Surrogate-model predictions

1. 4H-SiC, Ge on C's site next to In on C's site: ML-estimated HSE06 (remark: shallow levels aren't counted) thermodynamic charge transition level (+3/+2) from the valence band 0.04 eV
2. rutile TiO2 (P42/mnm), F on O's site next to P on Ti's site: surrogate HSE06 (remark: shallow levels aren't counted) transition level above valence band (+2/0) 3.01 eV
3. rhombohedral lithium tantalate, diffusion of interstitial vanadium, triply positive: ML-estimated r2SCAN migration barrier 2.12 eV
4. α-quartz SiO2, V_O defect directly beside a single F interstitial: surrogate HSE06 binding energy (attraction positive) for v_O(+2) + F_i(-1) → v_O–F_i(+1) 4.79 eV
5. Al2O3 (C2/m), interstitial nitrogen diffusion, θ-phase, charge +3: ML-estimated HSE06 energy barrier for diffusion (excluding formation) 1.08 eV
6. SnO2, Br_O–V_O complex [+1], rutile: surrogate HSE06 long-range migration barrier 3.17 eV
7. Hf0.5Zr0.5O2 in hafnia's polar orthorhombic form, with Hf and Zr in alternate (001) planes, nearest-neighbor pair of sulfur in place of one oxygen atom and indium in place of one hafnium atom: ML-estimated HSE06 binding energy (positive if they attract) (In_Hf(-1) + S_O(+4) → In_Hf–S_O(+3)) 1.36 eV
8. monoclinic HfO2 (P21/c), nearest-neighbor pair of a Cu_i interstitial and a Ti_Hf substitution: surrogate HSE06 (remark: shallow levels aren't counted) transition level for +2/+1 relative to the VBM 2.39 eV